Estimated by a model fitted to DFT

| Compound | Symmetry | Case | Theory | Remark | Result |
|---|---|---|---|---|---|
| monoclinic HfO2 | P21/c | Be on Hf's site next to interstitial Cu | ML-estimated HSE06 | shallow levels aren't counted | (2+/+) defect level above the top of the valence band 0.55 eV |
| quartz (SiO2) | P3221, trigonal | interstitial Na neighboring Ga replacing O (Na_i–Ga_O) | ML-estimated HSE06 | shallow levels aren't counted | (+/0) defect level above the top of the valence band 3.16 eV |
| θ-Al2O3 | C2/m | Ba on Al's site next to W on Al's site | ML-estimated HSE06 | shallow levels aren't counted | (−/2−) defect level above the top of the valence band 6.29 eV |
| anatase (TiO2) | - | interstitial Ni neighboring N replacing O (Ni_i–N_O) | ML-HSE06 | shallow levels aren't counted | (0/−) defect level above the top of the valence band 3.34 eV |